Estimated by a model fitted to DFT

Calculations on Pm-3m FeNi3(111) on P4mm PbTiO3(100) with ML-estimated r2SCAN+rVV10 (remark: this method failed a lab check: work of separation) yield an interface separation energy of 1.65 J/m².

With ML-estimated r2SCAN+rVV10, we obtain for titanium cobalt antimonide (110) on top of arsenic trisulfide (010) an interface separation energy of 1.52 J/m².

With ML-estimated r2SCAN+rVV10, we obtain for Cmc21 Rb2S3(010) on I4/mmm Ca4Sb2O(001) an interface separation energy of 0.41 J/m².

Calculations on tantalum tetratelluride (100) on top of copper aluminum diselenide (110) with ML-estimated r2SCAN+rVV10 (remark: this method failed a lab check: work of separation) yield an interface separation energy of 0.28 J/m².

Calculations on Pm-3m TiIr3(110) on Cmm2 V2MoO8(010) with ML-estimated r2SCAN+rVV10 (remark: this method failed a lab check: work of separation) yield an interface separation energy of 2.77 J/m².

With ML-estimated r2SCAN+rVV10, we obtain for I41/amd LuPO4(110) on Fm-3m Rb2Se(111) an interface separation energy of 0.4 J/m².

With ML-estimated r2SCAN+rVV10, we obtain for body-centered cubic tungsten(110) on top of Sr3BiN(110) (remark: this method failed a lab check: work of separation) an interface separation energy of 1.05 J/m².

With ML-estimated r2SCAN+rVV10, we obtain for Ta2Ni(211) on top of β-Co(100) an interface separation energy of 5.09 J/m².

With ML-estimated r2SCAN+rVV10, we obtain for tin(101) on top of Co2AlSi2(11-20) an interface separation energy of 1.88 J/m².

With ML-estimated r2SCAN+rVV10, we obtain for β-Co(110) on top of SrBi2O4(100) (remark: this method failed a lab check: work of separation) an interface separation energy of 1.22 J/m².

Calculations on indium niobate (010) on top of SrCaSn(100) with ML-estimated r2SCAN+rVV10 yield an interface separation energy of 1.53 J/m².

Calculations on Co2FeAl(111) on top of calcium oxide (100) with ML-estimated r2SCAN+rVV10 (remark: this method failed a lab check: work of separation) yield an interface separation energy of 1.45 J/m².